Predictions of a model fitted to DFT for known or invented materials (not simulated directly):

crystal & functional & hole barrier from the film into the substrate [eV] \\
\hline
orthorhombic SiS$_2$(110)/orthorhombic AlInN$_2$(010) [wurtzite (10-10)] interface & ML-r²SCAN+rVV10 with HSE06 band edges & -1.51 \\
tetragonal HgI$_2$(001)/cubic K$_3$AuO(100) interface, lattice match 2 & ML-r²SCAN+rVV10 with HSE06 band edges & -1.35 \\
orthorhombic ZrO$_2$(110)/cubic PbS(110) interface & ML-r²SCAN+rVV10 with HSE06 band edges & -2.99 \\
tetragonal Si$_3$Ge(112) [diamond structure (110)]/tetragonal AgInS$_2$(110) interface & ML-r²SCAN+rVV10 with HSE06 band edges & 1.18 \\